# Approximate values from a learned model for real and hypothetical materials (not first-principles results)

According to ML-HSE06, NaAsS<sub>2</sub> (space group R-3) has a predicted VBM–CBM gap of 2.70 eV. According to ML-HSE06, Sr<sub>2</sub>AlSbO<sub>5</sub> (space group P2<sub>1</sub>2<sub>1</sub>2<sub>1</sub>) has a predicted VBM–CBM gap of 4.41 eV.